Compound; Space group; Method; Estimated minimum direct band gap [eV]
Li2Ag2Mg2TiZrO8; No. 4; ML-HSE06; 3.7